Machine-learning estimates, not calculations

formula, space group, system, method, result
HZO, Pc, "complex of Sc incorporated on the Zr sublattice and the K interstitial, ordered alloy structure", surrogate HSE06, binding energy for Sc_Zr[-1] + Kᵢ[-1] -> (Sc_Zr–Kᵢ)[-2] (isolated defects minus complex) 0.13 eV
wurtzite AlN, P63mc, As on N's site next to interstitial C, surrogate HSE06, binding energy for As_N[0] + Cᵢ[+1] -> (As_N–Cᵢ)[+1] (isolated defects minus complex) 0.9 eV
wurtzite GaN, P63mc, As on N's site next to interstitial F, surrogate HSE06, binding energy for E_F = E_v + E_g/2 (isolated defects minus complex) 0.16 eV
HfSiO4, I41/amd, Mg on Si's site next to Se on O's site, estimated HSE06, binding energy for neutral pair from neutral constituents (isolated defects minus complex) 3.18 eV
c-boron nitride, -, complex of Sn incorporated on the B sublattice and the Fe interstitial, surrogate HSE06, binding energy for Sn_B[0] + Feᵢ[0] -> (Sn_B–Feᵢ)[0] (isolated defects minus complex) 1.58 eV
bromellite (beryllia), -, complex of F incorporated on the O sublattice and the Ni interstitial, surrogate HSE06, binding energy for F_O[+1] + Niᵢ[+2] -> (F_O–Niᵢ)[+3] (isolated defects minus complex) -1.87 eV
α-aluminum oxide, -, complex of Na incorporated on the Al sublattice and Si incorporated on the Al sublattice, estimated HSE06, binding energy for Na_Al[+1] + Si_Al[+1] -> (Na_Al–Si_Al)[+2] (isolated defects minus complex) 0.16 eV
zinc-blende indium(III) phosphide, -, complex of Ca incorporated on the In sublattice and Ga incorporated on the P sublattice, ML-estimated HSE06, binding energy for Ca_In[-1] + Ga_P[0] -> (Ca_In–Ga_P)[-1] (isolated defects minus complex) 0.19 eV
4H-silicon carbide, -, complex of I incorporated on the Si sublattice and Zn incorporated on the C sublattice, ML-HSE06, binding energy for I_Si[+2] + Zn_C[-1] -> (I_Si–Zn_C)[+1] (isolated defects minus complex) 3.42 eV
baddeleyite-type hafnia, -, complex of Cd incorporated on the Hf sublattice and the H interstitial, surrogate HSE06, binding energy for Fermi level at the host's own trapped hole's level (isolated defects minus complex) 0.17 eV
B4 zinc(II) oxide, -, complex of Mg incorporated on the Zn sublattice and the Mn interstitial, ML-estimated HSE06, "binding energy for p-type limit, E_F = E_v (isolated defects minus complex) -0.09 eV"
IGZO, P2/m, "complex of La incorporated on the Zn sublattice and Y incorporated on the In sublattice, ordered alloy structure", surrogate HSE06, binding energy for La_Zn[+1] + Y_In[0] -> (La_Zn–Y_In)[+1] (isolated defects minus complex) 0.09 eV
hexagonal La2O3, P-3m1, Cd on La's site next to interstitial O, ML-estimated HSE06, binding energy for neutral pair from neutral constituents (isolated defects minus complex) 0.52 eV
β-Si3N4, P63/m, Ge on Si's site next to Mn on Si's site, surrogate HSE06, binding energy for Ge_Si[0] + Mn_Si[+1] -> (Ge_Si–Mn_Si)[+1] (isolated defects minus complex) 0.02 eV
rock-salt magnesia, -, complex of La incorporated on the Mg sublattice and Y incorporated on the Mg sublattice, ML-predicted HSE06, binding energy for La_Mg[+1] + Y_Mg[0] + e⁻ -> (La_Mg–Y_Mg)[0] (isolated defects minus complex) 0.55 eV
molybdenite (molybdenum disulphide), P6₃/mmc, complex of Hf incorporated on the Mo sublattice and Y incorporated on the Mo sublattice, ML-estimated HSE06, binding energy for neutral pair from neutral constituents (isolated defects minus complex) 0.33 eV
rhombohedral LAO, -, complex of Re incorporated on the Al sublattice and Ti incorporated on the La sublattice, ML-predicted HSE06, binding energy for neutral pair from neutral constituents (isolated defects minus complex) 0.6 eV
rutile stannic oxide, P4₂/mnm, complex of In incorporated on the Sn sublattice and Mg incorporated on the Sn sublattice, surrogate HSE06, binding energy for In_Sn[-1] + Mg_Sn[0] -> (In_Sn–Mg_Sn)[-1] (isolated defects minus complex) 0.55 eV
zinc-blende ZnTe, -, complex of Na incorporated on the Zn sublattice and Sn incorporated on the Zn sublattice, ML-HSE06, binding energy for E_F = E_v + E_g/2 (isolated defects minus complex) 0.34 eV
monoclinic ZrO2, P21/c, O on Zr's site next to Sc on Zr's site, estimated HSE06, "binding energy for n-type limit, E_F = E_c (isolated defects minus complex) -0.39 eV"
tetragonal STO, I4/mcm, complex of Al incorporated on the Ti sublattice and Y incorporated on the Ti sublattice, estimated HSE06, binding energy for neutral pair from neutral constituents (isolated defects minus complex) 0.35 eV
diamond-cubic Ge, Fd-3m, Pt on Ge's site next to interstitial Fe, ML-estimated HSE06, binding energy for Pt_Ge[0] + Feᵢ[+1] -> (Pt_Ge–Feᵢ)[+1] (isolated defects minus complex) 0.64 eV
zinc-blende GaAs, F-43m, Cl on As's site next to interstitial N, ML-HSE06, binding energy for Cl_As[+2] + Nᵢ[-1] -> (Cl_As–Nᵢ)[+1] (isolated defects minus complex) 1.59 eV
β-Ga2O3, C2/m, Ge on Ga's site next to interstitial Ga, ML-predicted HSE06, binding energy for Fermi level at the host's own trapped hole's level (isolated defects minus complex) -1.07 eV
ceria (CeO2), Fm-3m, P on Ce's site next to interstitial Mn, surrogate HSE06, binding energy for P_Ce[-1] + Mnᵢ[0] -> (P_Ce–Mnᵢ)[-1] (isolated defects minus complex) 1.84 eV
α-quartz SiO2, P3221, Ag on Si's site next to Mg on Si's site, surrogate HSE06, binding energy for E_F = E_v + E_g/2 (isolated defects minus complex) -0.04 eV
zinc-blende ZnSe, -, complex of Ba incorporated on the Zn sublattice and In incorporated on the Zn sublattice, ML-HSE06, binding energy for Ba_Zn[0] + In_Zn[+1] -> (Ba_Zn–In_Zn)[+1] (isolated defects minus complex) 0.02 eV
alpha-stannous oxide, -, complex of Ga incorporated on the Sn sublattice and Ge incorporated on the Sn sublattice, surrogate HSE06, "binding energy for n-type limit, E_F = E_c (isolated defects minus complex) 0 eV"
zinc-blende CdTe, F-43m, Ca on Cd's site next to W on Cd's site, estimated HSE06, "binding energy for p-type limit, E_F = E_v (isolated defects minus complex) 0.09 eV"
zircon-type ZrSiO₄, -, complex of N incorporated on the O sublattice and Na incorporated on the Zr sublattice, ML-predicted HSE06, binding energy for neutral pair from neutral constituents (isolated defects minus complex) 3.45 eV
zinc-blende ZnS, F-43m, complex of Ag incorporated on the Zn sublattice and the O interstitial, ML-estimated HSE06, binding energy for Ag_Zn[0] + Oᵢ[+1] -> (Ag_Zn–Oᵢ)[+1] (isolated defects minus complex) 0.47 eV
2H-tungsten diselenide, P6₃/mmc, complex of Ca incorporated on the W sublattice and Hf incorporated on the W sublattice, estimated HSE06, binding energy for Ca_W[-1] + Hf_W[-2] -> (Ca_W–Hf_W)[-3] (isolated defects minus complex) -0.24 eV